At the ML-r2SCAN+rVV10 with HSE06 band edges level, Os(0001) on GeO2(100) (rutile structure) shows a φBn of 0.8 eV. At the ML-r2SCAN+rVV10 level, the magnesium–oxygen anti-site defect pair in C17H15CdMgO6 in C2/c, no. 15 (charge: 0) shows a site-exchange energy for two neighboring atoms of 6.4 eV.